# Properties predicted by machine learning for materials that may not exist

When Hg3NF3(100) (Pm-3m) with a NaCl-type TbAs(100) overlayer, fit 2 is calculated with ML-r2SCAN+rVV10 (remark: this method failed a lab check), the work of separation is 1.9 J/m².

We ran ML-HSE06+SOC on Si0.46875Ge0.53125/Si0.25Ge0.75 on Ge(110) (remark: this method failed a lab check) and found that its electron barrier from the first layer into the second is 0.1 eV.